Estimated by a model fitted to DFT

surrogate r²SCAN+rVV10 gives P-3m1 BaMg2Sb2(0001) on top of R-3c Ga2O3(0001) a work of separation of 2.38 J/m^2.
surrogate r²SCAN+rVV10 gives P6_3/mmc La(0001) on top of I4/mmm HfH2(101) a work of separation of 1.92 J/m^2.
surrogate r²SCAN+rVV10 gives Al(001)/TiO2(001) (anatase structure) (remark: this method failed a lab check: a work of adhesion's change between two substrates) a work of separation of 1.17 J/m^2.
surrogate r²SCAN+rVV10 predicts that P6/mmm NbAu2(10-10) on P21/c MoO2(010) has a work of separation of 3.23 J/m^2.
surrogate r²SCAN+rVV10 gives P63/mmc La(0001) on P63/mmc Tm(0001) a work of separation of 2.1 J/m^2.
surrogate r²SCAN+rVV10 gives P6_3/mmc Tm(0001) on top of Pm-3n Cr3Si(100) a work of separation of 3.69 J/m^2.
surrogate r²SCAN+rVV10 gives Pnma YF3(010) on top of Pnnm CaBr2(010) a work of separation of 0.58 J/m^2.
surrogate r²SCAN+rVV10 gives P6_3/mmc Tm(10-10) on top of Ibam Ba2ZnBi2(010) (remark: this method failed a lab check: work of separation) a work of separation of 1.19 J/m^2.